Estimates, from a fitted model

For each compound: ML-estimated E_g [eV]; ML-estimated formation enthalpy [eV/atom]; ML-estimated Debye characteristic temperature [K]; ML-estimated average atomic volume [Å³/atom]
Tl2SrGe2S8 = 2.4 -0.71 202 26
CuI2 = 1.5 -0.23 134 32
BaVS2 = 1.2 -1.75 296 23
Ca0.96Y0.04O6 (No. 221) = 2.1 -0.81 305 14.7
FePO = 0.51 -1.23 767 10.9
FeHo3S7 = 1.2 -1.77 290 21
Sn2SbS1.52Se0.48I3 = 1.5 -0.39 146 33
Li1.15H0.85CO3 = 7.2 -1.77 445 9.8
Ge0.1Te0.2Pb0.8Se0.9 = 0.46 -0.42 155 30
KBiTe2 = 0.58 -0.61 166 36
BiCdO2F = 3.1 -1.60 243 15.3
HgSe0.08S0.92 = 1.2 -0.25 151 25
Eu2ZnGe1.94Si0.06S6O = 2.4 -1.47 266 23
CrPb1.9Sr0.1O5 (No. 12) = 2.3 -1.57 218 16.1
CdGeN2 = 2.2 -0.13 460 13.1
Ag0.95Li0.05ScSnS4 = 1.5 -1.05 257 22